ScHfZnIn [P4mm] by ML-r²SCAN (remark: probably metallic, and in good metals electrons carry most of the heat) -> amorphous limit of the lattice thermal conductivity 0.673 W m-1 K-1
Ba8Y12Sc5Te8Se12 [C2/m] by ML-r²SCAN+rVV10 (remark: probably metallic, and in good metals electrons carry most of the heat) -> amorphous limit of the lattice thermal conductivity 0.524 W m-1 K-1
Ti3MoIr [Imm2] by ML-r²SCAN (remark: probably metallic, and in good metals electrons carry most of the heat) -> amorphous limit of the lattice thermal conductivity 1.02 W m-1 K-1
Sn4AlSe3 [I4/mmm] by ML-r²SCAN+rVV10 (remark: probably metallic, and in good metals electrons carry most of the heat) -> amorphous limit of the lattice thermal conductivity 0.492 W m-1 K-1